Estimates, from a fitted model

Columns: ML-estimated band gap [electron-volts]; ML-estimated thermal conductivity λ [W/(m K)]
Rb₂AgBiBr₅.₆₅I₀.₃₅: 2.1, 0.315
Nd₂SiO₂S₃: 3.1, 1.93
K₂Ag₃Sb₃Se₇: 1.6, 0.468
Pb₀.₂C₀.₈O₂: 3.6, 3.19
Ba₂SiSe₄: 3.0, 0.82
InAs₀.₇₈P₀.₂₂: 0.57, 11.6
IrF₂(SN)₂: 2.0, 3.41
CsLiS: 3.7, 1.17
AgBiP₂S₅.₄Te₀.₆: 1.5, 0.77
AgCN0.85As0.15: 3.6, 1.27
Y₂Cu₂Ge₄O₁₃: 3.3, 3.55
PrInSe3: 1.2, 0.81
ZrNF: 3.1, 6.5
Si3Sb4: 0.68, 5.9
AlTa₀.₉₅Nb₀.₀₅S₄ [P222, #16]: 1.7, 2.33
TeSeO₅: 3.5, 3.32
CeCsHgS₃: 2.5, 0.69
BaLa₂Se₄: 2.2, 1.07
Mn2Si0.9Ti0.1O4: 4.3, 2.98
Cd₂InAgS₄: 1.9, 2.00
CoBiN₃: 0.9, 7.1
ZnMo₀.₃₂W₀.₆₈O₄: 3.3, 2.24
AgAsWO6: 3.2, 1.72
Cu₂GeSe₀.₅S₂.₅: 1.5, 1.36